These calculated values have been blurred a little, so none is exact

1. gallium arsenide (GaAs), complex of As on the Ga site and a substitutional Si impurity at the Ga site: approximate hybrid DFT (HSE06) (remark: the host may rearrange around As_Ga–Si_Ga(-1); at or just beyond a band edge in HSE06) (+/-) level relative to the valence band maximum 1.8 eV
2. alpha-alumina, substitutional Zn impurity at the Al site: approximate hybrid DFT (HSE06) (+/0) level relative to the valence band maximum 0.41 eV
3. beta-silicon nitride [P6₃/m], complex of a substitutional Ti impurity at the Si site and an interstitial H atom: approximate hybrid DFT (HSE06) (remark: some electrons of Ti_Si–H_i(-3) may be the host's own) (2-/3-) level relative to the valence band maximum 5.46 eV
4. cuprite (cuprous oxide), complex of a substitutional Zn impurity at the Cu site and an interstitial H atom: approximate hybrid DFT (HSE06) complex binding energy ((Zn_Cu–Hᵢ)⁰ from Zn_Cu⁰ + Hᵢ⁰, energy released on pairing) 0.74 eV
5. antiferrodistortive strontium titanate, complex of a substitutional La impurity at the Sr site and a substitutional Mg impurity at the Ti site: approximate hybrid DFT (HSE06) (remark: sensitive to the host's soft mode; the perfect host can distort, which the reference lacks) complex binding energy (E_F at midgap, energy released on pairing) -0.16 eV
6. quartz (silica) [P3₂21], complex of a substitutional S impurity at the O site and a substitutional Zr impurity at the Si site: approximate hybrid DFT (HSE06) (0/-) level relative to the valence band maximum 6.67 eV
7. CuAu-I ordered GaInAs₂, complex of an As vacancy and a Ga vacancy, ordered alloy: approximate hybrid DFT (HSE06) (remark: v_Ga can rearrange into a lower defect) complex binding energy ((V_As–V_Ga)⁰ from V_As⁺ + V_Ga⁻, energy released on pairing) 1.59 eV
8. 4H-silicon carbide [P6₃mc], complex of C on the Si site and a Si vacancy: approximate hybrid DFT (HSE06) (remark: C_Si–v_Si can rearrange into a lower defect; v_Si can rearrange into a lower defect) complex binding energy ((C_Si–V_Si)⁻ from C_Si⁰ + V_Si⁻, energy released on pairing) -0.11 eV
9. monoclinic zirconia [P2₁/c], complex of a substitutional Ga impurity at the Zr site and a substitutional Nb impurity at the Zr site: approximate hybrid DFT (HSE06) complex binding energy (E_F at the CBM, energy released on pairing) -0.3 eV
10. wurtzite GaN [P63mc], Be on Ga's site next to In on Ga's site: approximate hybrid DFT (HSE06) complex binding energy ((Be_Ga–In_Ga)⁻ from Be_Ga⁻ + In_Ga⁰, energy released on pairing) 0.14 eV
11. monoclinic hafnium oxide, complex of an interstitial H atom and an interstitial N atom: approximate hybrid DFT (HSE06) (remark: H_i–N_i can rearrange into a lower defect; N_i can rearrange into a lower defect) complex binding energy (neutral pair from neutral constituents, energy released on pairing) 3.48 eV
12. monoclinic gallium oxide, complex of a substitutional Ge impurity at the Ga site and an interstitial H atom: approximate hybrid DFT (HSE06) complex binding energy (neutral pair from neutral constituents, energy released on pairing) 0.54 eV
13. rutile titanium dioxide, complex of an interstitial H atom and an interstitial H atom: approximate hybrid DFT (HSE06) (remark: sensitive to the host's soft mode) complex binding energy ((Hᵢ–Hᵢ)²⁺ from Hᵢ⁺ + Hᵢ⁺, energy released on pairing) -0.59 eV
14. HfZrO4 [Pc], F on O's site next to W on Hf's site, an ordered alloy: approximate hybrid DFT (HSE06) (2+/+) level relative to the valence band maximum 3.18 eV
15. rutile tin dioxide [P4₂/mnm], complex of a substitutional N impurity at the O site and a substitutional Ta impurity at the Sn site: approximate hybrid DFT (HSE06) complex binding energy ((N_O–Ta_Sn)⁺ from N_O⁰ + Ta_Sn⁺, energy released on pairing) -0.29 eV
16. diamond cubic Si [Fd-3m], Te on Si's site next to interstitial C: approximate hybrid DFT (HSE06) (remark: the host may rearrange around Te_Si–C_i(+1); the host may rearrange around Te_Si–C_i(0)) (+/0) level relative to the valence band maximum 0.89 eV
17. A-lanthanum oxide, complex of a substitutional Al impurity at the La site and a substitutional Y impurity at the La site: approximate hybrid DFT (HSE06) (remark: the host may rearrange around Al_La–Y_La(+1)) complex binding energy ((Al_La–Y_La)⁺ from Al_La⁺ + Y_La⁰, energy released on pairing) 0.06 eV
18. IGZO (InGaZnO₄) [P2/m], complex of a substitutional N impurity at the O site and an O vacancy, ordered alloy: approximate hybrid DFT (HSE06) complex binding energy (E_F at the CBM, energy released on pairing) 0.44 eV
19. Y3Al5O12 [Ia-3d], Cr migration by the interstitial mechanism, garnet, charge +3, unpaired electrons: 3: approximate DFT (r2SCAN) migration barrier in all three dimensions 1.36 eV
20. rutile germanium dioxide, complex of a substitutional Ga impurity at the Ge site and a substitutional Si impurity at the Ge site: approximate hybrid DFT (HSE06) complex binding energy ((Ga_Ge–Si_Ge)⁺ from Ga_Ge⁰ + Si_Ge⁰ + h⁺, energy released on pairing) 0.56 eV
21. zinc blende SiGe [F-43m], complex of a substitutional B impurity at the Ge site and a substitutional Sn impurity at the Ge site, ordered alloy: approximate hybrid DFT (HSE06) (remark: B_Ge–Sn_Ge(-1) can rearrange into a lower defect; Sn_Ge(0) can rearrange into a lower defect) complex binding energy ((B_Ge–Sn_Ge)⁻ from B_Ge⁻ + Sn_Ge⁰, energy released on pairing) 0.08 eV
22. zinc oxide (ZnO), complex of a substitutional In impurity at the Zn site and a substitutional Sn impurity at the Zn site: approximate hybrid DFT (HSE06) complex binding energy ((In_Zn–Sn_Zn)⁺ from In_Zn⁺ + Sn_Zn⁺ + e⁻, energy released on pairing) 0.1 eV
23. h-boron nitride [P6₃/mmc], complex of a substitutional C impurity at the B site and N on the B site: approximate hybrid DFT (HSE06) (+/0) level relative to the valence band maximum 3.34 eV
24. cubic yttrium oxide, substitutional Zn impurity at the Y site: approximate hybrid DFT (HSE06) (0/-) level relative to the valence band maximum 1.41 eV
25. c-indium oxide, complex of a substitutional Ga impurity at the In site and an O interstitial: approximate hybrid DFT (HSE06) complex binding energy ((Ga_In–Oᵢ)⁰ from Ga_In⁰ + Oᵢ⁰, energy released on pairing) 0.46 eV
26. gallium phosphide (GaP), interstitial Ni diffusion, q=0: approximate DFT (r2SCAN) migration barrier in all three dimensions 0.56 eV
27. aluminum nitride (AlN), interstitial Fe diffusion, q=+2: approximate hybrid DFT (HSE06) (remark: At the highest saddle the closed shell isn't the lowest electronic state; If the spin changes on the way, to 4 unpaired electrons, the barrier in r2SCAN could be as low as 1.30 eV; In HSE06 the form with 4 unpaired electrons is 0.10 eV lower, and its own barrier is 1.11 eV; If the spin changes on the way, to 2 unpaired electrons, the barrier in r2SCAN in the smaller cell could be as low as 1.97 eV) migration barrier within the (0 0 1) plane 3.23 eV
28. cubic Sc2O3 [Ia-3], Zr on Sc's site next to a vacancy of O: approximate hybrid DFT (HSE06) complex binding energy (neutral pair from neutral constituents, energy released on pairing) 0.58 eV
29. boron arsenide (BAs) [F-43m], interstitial Mg diffusion, zinc-blende, q=+2: approximate DFT (r2SCAN) migration barrier in all three dimensions 2.08 eV
30. magnesium oxide (MgO), complex of a substitutional Ga impurity at the Mg site and a Mg vacancy: approximate hybrid DFT (HSE06) complex binding energy ((Ga_Mg–V_Mg)⁻ from Ga_Mg⁺ + V_Mg²⁻, energy released on pairing) 1.22 eV
31. fluorite calcium fluoride, complex of a substitutional La impurity at the Ca site and a substitutional Na impurity at the Ca site: approximate hybrid DFT (HSE06) complex binding energy (neutral pair from neutral constituents, energy released on pairing) 8.26 eV
32. Si2N2O [Cmc21], vacancy of O next to a vacancy of Si: approximate hybrid DFT (HSE06) (remark: v_Si can rearrange into a lower defect) complex binding energy ((V_O–V_Si)⁰ from V_O⁰ + V_Si⁰, energy released on pairing) 2.97 eV